Calculated results with some random noise added

| compound | symmetry | case | functional | remark | result |
|---|---|---|---|---|---|
| polar orthorhombic HfO2 | - | La on Hf's site next to a vacancy of O | approximate HSE06 | - | depth of the +2/+1 level below the CBM 5.83 eV |
| monoclinic ZrO2 | - | one Si atom in place of a host Zr atom adjacent to the Al-on-Zr substitution | approximate HSE06 | the host may rearrange around Al_Zr–Si_Zr(+1) | distance of the +1/0 level below the conduction band 4.54 eV |
| α-Al2O3 | - | single Zn atom replacing Al directly beside Ga at a site normally held by Al | approximate HSE06 | - | depth of the +1/0 level below the CBM 8.03 eV |
| 3C-SiC | F-43m | Si vacancy beside a B_Si substitution | approximate HSE06 | B_Si–v_Si(+1) can rearrange into a lower defect; B_Si–v_Si(0) can rearrange into a lower defect; B_Si–v_Si can rearrange into a lower defect; at or just beyond a band edge in HSE06 | transition level below conduction band (+1/0) 1.76 eV |